Machine-learning estimates, not calculations

Co2FeAl(111) (Fm-3m)/NiSi(001) (Pnma) stack by ML-predicted r2SCAN+rVV10 → work of separation (WoS) 4.39 J/m2
MgSe(100) (Fm-3m)/BaZrN2(001) (P4/nmm) stack by ML-predicted r2SCAN+rVV10 → work of separation (WoS) 0.62 J/m2
NbB(010) (Cmcm)/Ta(100) (Im-3m) stack by ML-predicted r2SCAN+rVV10 → work of separation (WoS) 6.89 J/m2
RuO2(100) (P4_2/mnm)/InSb(110) (F-43m) stack by ML-predicted r2SCAN+rVV10 (remark: this method failed a lab check: work of separation) → work of separation (WoS) 1.43 J/m2
Re(0001) bonded to SnO2-terminated BaSnO3(001) by ML-predicted r2SCAN+rVV10 (remark: this method failed a lab check: a work of adhesion's change between two substrates) → interfacial cleavage energy 2.29 J/m2
ZrTe3(001) (P2_1/m)/FeB(210) (Pnma) stack by ML-predicted r2SCAN+rVV10 → work of separation (WoS) 0.95 J/m2
Sr3Ti2O7(001) (I4/mmm)/Na2S(110) (Fm-3m) stack by ML-predicted r2SCAN+rVV10 → work of separation (WoS) 0.46 J/m2
KYS2(0001) (R-3m)/InN(0001)A (P6_3mc) stack by ML-predicted r2SCAN+rVV10 → work of separation (WoS) 0.36 J/m2
TiTe2(0001) (P-3m1)/Sc5Si3(0001) (P6_3/mcm) stack by ML-predicted r2SCAN+rVV10 → work of separation (WoS) 1.79 J/m2
AlF3(0001) (R-3c)/SrMg2Sb2(0001) (P-3m1) stack by ML-predicted r2SCAN+rVV10 → work of separation (WoS) 0.87 J/m2
VB2(10-11) (P6/mmm)/Pd3Te2(010) (Cmcm) stack by ML-predicted r2SCAN+rVV10 → work of separation (WoS) 1.9 J/m2
In(001) (I4/mmm)/BAs(110) (F-43m) stack by ML-predicted r2SCAN+rVV10 (remark: this method failed a lab check: work of separation) → work of separation (WoS) 1.23 J/m2